| Formula | Symmetry | Functional | Remark | Result |
|---|---|---|---|---|
| Si0.89Y0.07Al0.04O1.945 glass | - | ML-r²SCAN+rVV10 | a learned potential made the glass | Young's modulus 69 GPa |
| amorphous Si67Ba20Ge8B5 oxide | - | ML-r²SCAN with HSE06's shift | a learned potential made the glass; this method failed a lab check | estimated Tauc optical gap 6.07 eV |
| trigonal ordered Ti1.5Zr0.5N | P-3m1 | ML-DFT (r2SCAN) | - | electron-phonon resistivity at 300 K 53 μΩ·cm |
| Fm-3m Cu(111) on R-3m GeSb2Te4(0001), fit 2 | - | ML-r²SCAN+rVV10 with HSE06 band edges | this method failed a lab check | n-type Schottky barrier -0.13 eV |
| Al0.41Ba0.33Sr0.18Hf0.08O1.285 glass | - | ML-r²SCAN+rVV10 | a learned potential made the glass | ΔE_f -3.26 eV/atom |
| Be4Si2BPN8 | P1 | ML-DFT (r2SCAN) | - | average electron effective mass 0.64 m_e |
| Y0.7Si0.3N1.1/4H-SiC interface | - | ML-r²SCAN with hybrid band edges | a learned potential made the glass; this method failed a lab check | electron barrier height -0.01 eV |
| Ti0.71Al0.29O1.855 glass | - | ML-r²SCAN with HSE06's shift | a learned potential made the glass; this method failed a lab check | estimated Tauc optical gap 4.08 eV |